# Estimates from a network trained on simulations (not simulated directly)

Calculations on mercury in nickel at 750 K with ML-r2SCAN yield a grain-boundary segregation free energy ΔG_seg of -0.79 eV.
Calculations on chromium in copper at 400 K with ML-r2SCAN yield a grain-boundary segregation free energy ΔG_seg of -0.32 eV.
With ML-r2SCAN, we obtain for antimony in iridium at 600 K a grain-boundary segregation free energy ΔG_seg of -1.05 eV.
With ML-r2SCAN, we obtain for Sb in Cu at 800 K a grain-boundary segregation free energy ΔG_seg of -0.71 eV.
Calculations on S in Al at 500 K with ML-r2SCAN yield a grain-boundary segregation free energy ΔG_seg of -1.07 eV.
Calculations on Y in Al at 550 K with ML-r2SCAN yield a grain-boundary segregation free energy ΔG_seg of -0.93 eV.
With ML-r2SCAN, we obtain for strontium in nickel at 600 K a grain-boundary segregation free energy ΔG_seg of -2.19 eV.
With ML-r2SCAN, we obtain for Zn in Ni at 600 K a grain-boundary segregation free energy ΔG_seg of -0.17 eV.
With ML-r2SCAN, we obtain for In in Au at 700 K a grain-boundary segregation free energy ΔG_seg of -0.24 eV.
Calculations on bromine in ruthenium at 600 K with ML-r2SCAN yield a grain-boundary segregation free energy ΔG_seg of -1.58 eV.
Calculations on yttrium in rhodium at 600 K with ML-r2SCAN yield a grain-boundary segregation free energy ΔG_seg of -1.20 eV.
Calculations on cadmium in rhodium at 800 K with ML-r2SCAN yield a grain-boundary segregation free energy ΔG_seg of -0.59 eV.